Properties predicted by machine learning for known or invented materials

When Sc₂Zn₃Sn (Pnma, orthorhombic) is calculated with ML-DFT-r2SCAN, the minimum plasma frequency is 2.6 eV. We ran ML-DFT-r2SCAN on Y₁₂FeCu₂SiNi₁₀ (P3m1, trigonal) and found that its minimum plasma frequency is 1.7 eV. We ran ML-DFT-r2SCAN on Pd₆Ga₅Ge (Immm, orthorhombic) and found that its minimum plasma frequency is 5.6 eV. We ran ML-DFT-r2SCAN on Y₃Pd₄As₄ (Immm, orthorhombic) and found that its minimum plasma frequency is 1.9 eV.